Estimates for ideal, clean interfaces

- orthorhombic Ir2Si (001) covered by cubic PtIn2 (110): ML-r2SCAN+rVV10 interface separation energy 2.62 J m⁻²
- Fd-3m NdMg2(111) on P-3m1 SrMg2Sb2(0001): ML-r2SCAN+rVV10 (remark: this method failed a lab check: work of separation) interface separation energy 1.23 J m⁻²
- tetragonal dicobalt boride (110) covered by cubic palladium (111): ML-r2SCAN+rVV10 interface separation energy 4.33 J m⁻²
- P63/mmc Ta4AlC3(0001) on Pnma NiSi(001): ML-r2SCAN+rVV10 interface separation energy 4.12 J m⁻²
- Pm-3m MgAg(100) on Pnna GeAsSe(001): ML-r2SCAN+rVV10 (remark: this method failed a lab check: work of separation) interface separation energy 1.02 J m⁻²
- rhombohedral potassium lutetium sulfide (0001) covered by hexagonal titanium silicon carbide (0001): ML-r2SCAN+rVV10 (remark: this method failed a lab check: work of separation) interface separation energy 0.51 J m⁻²
- tetragonal CoPt (001) covered by tetragonal titanium aluminide (110): ML-r2SCAN+rVV10 interface separation energy 4.51 J m⁻²
- orthorhombic barium zinc oxysulfide (001) covered by tetragonal iron platinum (100): ML-r2SCAN+rVV10 (remark: this method failed a lab check: work of separation) interface separation energy 1.18 J m⁻²
- trigonal Ti3O (10-10) covered by hexagonal CoSn (20-21): ML-r2SCAN+rVV10 interface separation energy 3.14 J m⁻²
- orthorhombic indium vanadate (010) covered by cubic silver (100): ML-r2SCAN+rVV10 (remark: this method failed a lab check: work of separation) interface separation energy 0.89 J m⁻²
- rhombohedral NaInSe2 (01-12) covered by cubic YbPd (111): ML-r2SCAN+rVV10 (remark: this method failed a lab check: work of separation) interface separation energy 1.88 J m⁻²
- gallium selenide (0001) (P63/mmc) covered by rhombohedral RbLuS2 (0001): ML-r2SCAN+rVV10 interface separation energy 0.22 J m⁻²
- tetragonal copper aluminum ditelluride (103) covered by hexagonal titanium aluminum carbide 312 (0001): ML-r2SCAN+rVV10 (remark: this method failed a lab check: work of separation) interface separation energy 2.75 J m⁻²
- ruthenium diboride (110)/nickel monoaluminide (110) interface: ML-r2SCAN+rVV10 (remark: this method has passed no lab check, and failed one on pairs that react) work of interfacial separation per unit area 3.49 J m⁻²
- tetragonal iron platinum (101) covered by tetragonal pentamolybdenum trisilicide (110): ML-r2SCAN+rVV10 interface separation energy 4.24 J m⁻²
- tetragonal iridium oxide (110) covered by hexagonal neodymium (0001): ML-r2SCAN+rVV10 interface separation energy 5.2 J m⁻²